Calculated results with some random noise added

- hafnon, HfSiO4, nearest-neighbor pair of Y on the Hf site and Al at a Si site: approximate HSE06 binding energy for Al_Si(-1) + Y_Hf(-1) → Al_Si–Y_Hf(-2) -0.56 eV
- silicon, complex of Bi on the Si site and the Si vacancy: approximate HSE06 (remark: at or just beyond a band edge in HSE06) ε(+2/+1) referenced to the valence band edge 0.58 eV
- cuprite (Cu2O), substitutional Cl on the O sublattice beside Cl in place of one O atom: approximate HSE06 location of ε(-1/-2) above the valence band edge 1.76 eV
- SnO2 (P42/mnm), interstitial W diffusion, rutile, charge +6: approximate r2SCAN (remark: r2SCAN's barrier changed by -0.32 eV from the smaller supercell to the larger, so it may not be converged in the cell's size; In r2SCAN another form that isn't compact lies up to 0.2 eV below the one that the barrier counts from; The lowest form's or the saddle's largest moves, in the smaller cell and then in HSE06, add up to over 0.8 Å, so HSE06's value is less sure) migration enthalpy (within the (0 0 1) plane) 1.26 eV
- InGaZnO4 (P2/m), Hf_In-Sn_In pair, an ordered alloy: approximate HSE06 complex binding energy, Hf_In(+1) + Sn_In(+1) → Hf_In–Sn_In(+2) -0.11 eV
- polar orthorhombic HfO2, vacancy on the hafnium site next to a hydrogen atom at an interstitial site: approximate HSE06 (remark: the host may rearrange around v_Hf–H_i(0)) 0/-1 level relative to the VBM 2.01 eV
- rutile GeO2 (P42/mnm), F occupying one O site and the F_O substitutional defect side by side: approximate HSE06 binding energy (Fermi level at the valence band's top) -0.08 eV
- alpha-quartz SiO2, C substituting for O adjacent to substitutional Mg on the Si site: approximate HSE06 (remark: C_O–Mg_Si(+2) has rearranged away from the named sites; C_O–Mg_Si(+2) may not be converged; C_O–Mg_Si(+1) may not be converged) E(+2/+1) − E_VBM 3.48 eV
- wurtzite GaN, Li at a site normally held by Ga and one Sn atom in place of a host Ga atom side by side: approximate HSE06 binding energy (positive if they attract) (Li_Ga(-2) + Sn_Ga(+1) → Li_Ga–Sn_Ga(-1)) 1.46 eV
- hexagonal La2O3 (P-3m1), Y substituting for La beside Sr in place of one La atom: approximate HSE06 binding energy of the neutral pair 0.73 eV
- α-Al2O3, substitutional Cl on the O site directly beside an interstitial H atom: approximate HSE06 binding energy with the Fermi level at mid-gap 0.35 eV
- β-Si3N4, nearest-neighbour configuration of substitutional Ti on the Si site and one C atom in place of a host N atom: approximate HSE06 neutral-state association energy -0.16 eV
- wurtzite BeO, extra, interstitial H atom paired with a H atom at an interstitial site: approximate HSE06 charge-conserving binding energy for H_i(-1) + H_i(-1) → H_i–H_i(-2) -0.19 eV
- wurtzite AlN, Si on the Al site next to substitutional Zr on the Al sublattice: approximate HSE06 (remark: the host may rearrange around Si_Al–Zr_Al(-2)) binding energy (positive if they attract) (Fermi level at the conduction band's bottom) 1.32 eV
- Si2N2O (Cmc21), P in place of one Si atom: approximate HSE06 (remark: some electrons of P_Si(-3) may be the host's own) energy of the -1/-3 transition above the valence band top 5.87 eV
- monoclinic ZrO2, La in place of one Zr atom next to a F_i interstitial: approximate HSE06 (remark: the host may rearrange around La_Zr–F_i(0)) transition level below conduction band (0/-2) 3.23 eV
- 3C-SiC, W in interstitial configuration, q = +1, unpaired electrons: 1: approximate r2SCAN diffusion barrier (in all three dimensions) 1.83 eV
- β-Ga2O3, Ca_Ga-In_Ga complex: approximate HSE06 transition level above valence band (0/-1) 0.2 eV
- zinc-blende AlAs (F-43m), C_As-V_As complex: approximate HSE06 +2/0 thermodynamic level (from VBM) 0.95 eV
- In2O3 (Ia-3), interstitial Al atom, q = +3, bixbyite: approximate HSE06 migration barrier (in all three dimensions) 2.25 eV
- zinc-blende SiGe, V_Ge-H_i pair, an ordered alloy: approximate HSE06 (remark: v_Ge–H_i(0) can rearrange into a lower defect; v_Ge–H_i(-1) can rearrange into a lower defect) 0/-1 level, VBM-referenced 0.49 eV
- bixbyite Y2O3, Hf_Y substitution paired with an O_i interstitial: approximate HSE06 binding energy at E_F = the host's own trapped hole's level -0.66 eV
- zinc-blende GaAs, Se occupying one As site adjacent to the Ga vacancy: approximate HSE06 (remark: v_Ga can rearrange into a lower defect) energy gain upon Se_As(+1) + v_Ga(-1) → Se_As–v_Ga(0) 1.25 eV
- zircon, ZrSiO4, Y on the Zr sublattice and La at a site normally held by Zr side by side: approximate HSE06 pair binding energy for a Fermi level at the host's own trapped electron's level -0.02 eV